Neural-network predictions for materials that may not exist:

At the ML-PBEsol level, ScAlNi18Ge4 (Ibca) shows an electron-phonon resistivity at 300 K of 35.6 μΩ-cm.
According to ML-r2SCAN, amorphous silicon strontium oxynitride (Sr/(Si+Sr) = 0.37, N/(N+O) = 0.3) (remark: a learned potential made the glass) has an estimated bandgap with tail states of 3.29 eV.
According to ML-r2SCAN, KPt2S3 (R-3m, #166) has an E_form of -0.81 eV per atom.
According to ML-r2SCAN, La12Mg3ZnCu6 (Cm, #8) has an E_form of -0.10 eV per atom.
According to ML-r2SCAN+rVV10 with HSE06 band edges, Pnma Nb2C(100) on P42/nmc ZrO2(100) (remark: this method failed a lab check) has an electron barrier height of 1.37 eV.
At the ML-r2SCAN level, amorphous Ge97Ti3 oxide (remark: a learned potential made the glass) shows a static k value of 5.71.
According to ML-r2SCAN+rVV10, a (10-17)-oriented surface of Na2ScInS4 (R-3m, #166) (from the bulk band edges) has a valence band maximum below the vacuum level of 5.53 eV.
At the ML-r2SCAN level, a film of crystalline Os3Nb on ZrO2 (remark: a learned potential made the glass) shows a work of separation W_sep without relaxation of 2.94 J/m².
According to ML-r2SCAN+U and HSE06, Sr2CoS4 (P21/c, #14) has an ε_inf of 5.80.
At the ML-RPBE level, the (211) surface of W2Ga (I4/mcm) shows a RPBE adsorption energy of N of -1.71 eV.
At the ML-r2SCAN+rVV10 level, amorphous gallium oxynitride (N/(N+O) = 0.35) (remark: a learned potential made the glass) shows an E_form of -1.45 eV per atom.
At the ML-r2SCAN level, Si2OTeF4 (Cmcm) shows an incompressibility of 11.4 GPa.
According to ML-r2SCAN+U+rVV10, NbMoO5 (P4/n, #85) (remark: without LO-TO splitting) has a highest Γ-point phonon frequency of 958 cm^-1.
At the ML-r2SCAN+rVV10 level, a monoclinic CaGa4O7(100)/orthorhombic CoAsS(120) stack (remark: this method failed a lab check) shows an interfacial work of separation of 1.25 J/m².
At the ML-r2SCAN level, CoSi4Ge12Rh4W3 (C2/c) shows an E_form of -0.18 eV per atom.
At the ML-r2SCAN level, the (110) surface of ZrFeCoSn (F-43m) shows a surface energy of 1.73 J/m².